To the reader: each result here is what a machine-learned model estimates the named functional would give, not a calculation or measurement. Some random noise has been added.

The association energy for neutral pair from neutral constituents (> 0 is attractive) for Zr on Si's site next to interstitial S in diamond cubic Si (Fd-3m), according to ML-predicted HSE06, is 2.5 eV.
This section concerns a Sb-for-Ge substitution paired with an Y-for-Ge substitution in zinc-blende SiGe (ordered arrangement of the alloy atoms), whose complex binding energy for neutral defects (isolated defects minus complex) in ML-predicted HSE06 is about 1.33 eV.
Turning to interstitial O next to interstitial W in diamond-cubic Ge (Fd-3m), the ML-predicted HSE06 E_b (isolated defects minus complex) for neutral pair from neutral constituents amounts to 0.66 eV.
ML-predicted HSE06 binding energy (positive if they attract) (between neutral defects) for P on Ge's site next to interstitial N in diamond-cubic Ge (Fd-3m): about 1.7 eV.
Method: ML-predicted HSE06; property: binding energy E_b (neutral defects, positive if bound); structure: a defect pair of a vanadium interstitial and a manganese substitutional in germanium (Ge); value: 2.8 eV.
In this work, the association energy (> 0 is attractive) for neutral pair from neutral constituents for a Mg atom occupying a Si lattice site paired with a Bi atom occupying a Si lattice site in zinc-blende Si$_{0.5}$Ge$_{0.5}$ (F$\bar{4}$3m, ordered alloy) at the ML-predicted HSE06 level is 1.06 eV.
We consider one Mn atom in an interstitial position trapped by a complex of one vacancy and three Si on adjoining lattice sites in diamond-cubic Ge (Fd-3m) (remark: all defects neutral), for which the ML-predicted HSE06 interstitial trapping energy is about 3.95 eV.
For a vacancy whose nearest neighbours include one Be in diamond cubic Si (Fd-3m) with the Al_i defect attached (remark: all defects neutral), ML-predicted HSE06 gives the stepwise interstitial binding energy as 5.4 eV.
Turning to N on a lattice site neighboring the S interstitial (N_Si–S_i) in diamond cubic Si, the ML-predicted HSE06 binding energy (positive means attraction) for neutral defects amounts to 2.8 eV.
Based on ML-predicted HSE06, the E$_{b}$ (isolated defects minus complex) for neutral defects for silicon-site lanthanum neighboring a lithium interstitial defect in zinc-blende Si$_{0.5}$Ge$_{0.5}$ (alloy with ordered site occupancy) is estimated at 2.0 eV.
ML-predicted HSE06 binding energy of the complex for neutral pair from neutral constituents (positive means attraction) for the Re–La complex (Re(Ge)–La(Ge)) in diamond-cubic Ge (#227): 2.0 eV.
For an Au-on-Si substitution neighboring a B-on-Ge substitution in zinc-blende GeSi (ordered alloy structure), we find the ML-predicted HSE06 binding energy of the complex (neutral pair from neutral constituents, positive = bound) to be 0.22 eV.
With exchange and correlation described by ML-predicted HSE06, the E_bind for neutral defects (energy released on pairing) for a complex of Mo in an interstitial position and a substitutional Cl dopant in diamond cubic silicon is 1.77 eV.
The ML-predicted HSE06 value of the total neutral-cluster binding energy for the vacancy-centred GeSe2V cluster in diamond cubic Si (Fd-3m) is 5.7 eV.
With ML-predicted HSE06, the binding energy (positive if they attract) (between neutral defects) for a defect pair of a S interstitial and a vanadium interstitial in diamond cubic Si (Fd-3m) is 0.7 eV.
